Estimated by a model fitted to DFT

silicon, Ag at a Si site beside Ag replacing a Si atom | surrogate HSE06 | binding energy for all-neutral constituents 1.71 eV
wurtzite ZnO, B on Zn's site next to Na on Zn's site | ML-predicted HSE06 | neutral complex dissociation energy 3.32 eV